# Approximate values from a learned model for real and hypothetical materials (not calculations)

When antisite arsenic on the gallium sublattice in chalcopyrite In0.5Ga0.5As is calculated with ML-HSE06 (remark: further charges may be stable), the (+/0) defect level above the top of the valence band is 0.69 eV.
When the (110) surface of Co2RhAl intermetallic (space group Fm-3m) is calculated with ML-r2SCAN, the work function φ is 4.85 eV.